Properties predicted by machine learning for possibly hypothetical materials:

crystal; method; valence offset (film less substrate) [eV]
Cmc21 Rb2Se3(010) on Pmc21 AlGaN2(100) [wurtzite (11-20)]; ML-r2SCAN+rVV10 with HSE06 band edges; 0.78
R-3m Sb2Te3(0001) on R-3m CaUO4(01-12); ML-r2SCAN+rVV10 with HSE06 band edges; 2.47
cubic Ag2O(100)/loellingite FeAs2(001) heterojunction; ML-r2SCAN+rVV10 with HSE06 band edges; -0.42
P3121 BiPO4(10-10) on I-43d Bi4Ge3O12(110); ML-r2SCAN+rVV10 with HSE06 band edges; -0.72
P4mm PbTiO3(100) on P-3m1 La2O2Se(0001); ML-r2SCAN+rVV10 with HSE06 band edges; -0.78
tetragonal Cu2ZnGeS4(001)/trigonal SrGeTeO6(0001) heterojunction; ML-r2SCAN+rVV10 with HSE06 band edges; 2.79
orthorhombic Sb2S3(100)/tetragonal BiOF(001) heterojunction; ML-r2SCAN+rVV10 with HSE06 band edges; 1.90
monoclinic BeP2(110)/4H SiC(0001)B heterojunction, fit 3; ML-r2SCAN+rVV10 with HSE06 band edges; 1.14